Surrogate-model predictions

## CaMg2N2 (0001) [P-3m1]/SbI3 (0001) [R-3] interface
ML-estimated r2SCAN+rVV10 results
separation work: 0.4 J m-2